Machine-learning estimates, not calculations

crystal & symmetry & case & functional & remark & result \\
\hline
m-HfO$_2$ & - & Ta-Si pair (Ta$_{\mathrm{Hf}}$–Si$_{\mathrm{O}}$) & ML-predicted HSE & shallow levels aren't counted & transition level above valence band (-2/-3) 5.53 eV \\
orthorhombic YF$_3$ & Pnma, orthorhombic & interstitial Sn diffusion, q = +2 & ML-HSE & - & migration barrier 1.34 eV \\